Estimated by a model fitted to DFT

Task: estimate the ML-r2SCAN+rVV10 result for SnSe₂ (0001) with a FeCo (110) overlayer (remark: this method failed a lab check: work of separation).
Answer: ideal work of separation 2.39 J/m2